A Li-for-Be substitution in MgBe2S3 (Cc, No. 9) was studied in ML-r2SCAN with HSE06 band edges (remark: further charges may be stable), where its transition level above valence band (0/-1) equals 0.9 eV.
Within ML-r2SCAN+rVV10, melt-quenched amorphous germanium-silicon-sulfur (9 at.% Ge, 54 at.% Si and 37 at.% S) (remark: a learned potential made the glass) is found to have a density of 2.5 g/cm³.
Zn3Ni9Ge7 (P-4m2, No. 115) was studied in ML-r2SCAN meta-GGA, where its shear modulus equals 48 GPa.
Within ML-HSE06 hybrid DFT, CsNaSO3·2H2O (Cm) is found to have an electronic permittivity of 2.3.
Within ML-HSE06 + SOC, Si/Al0.0625Ga0.9375As0.8125Sb0.1875 on Si(001) (remark: this method failed a lab check) is found to have a hole barrier from the first layer into the second of -0.8 eV.
Within ML-r2SCAN+rVV10, a neutral vacancy on the Au sublattice in Zr2Pd3Au3 (R32, No. 155) (Au-rich) is found to have a defect formation energy of 1.6 eV.
Mg36N11HTe18 (C2) was studied in ML-r2SCAN meta-GGA, where its bulk modulus equals 58 GPa.
CuZn(110) on Nb2O5(111) (B-type pentoxide structure) was studied in ML-r2SCAN+rVV10 (remark: this method failed a lab check), where its work of separation equals 0.7 J/m².